Formula  Space group  Case  Theory  Ionisation energy [eV]
trigonal Ba2Al2Se5(0001) slab  P-3m1  from the bulk band edges  ML-HSE06  5.14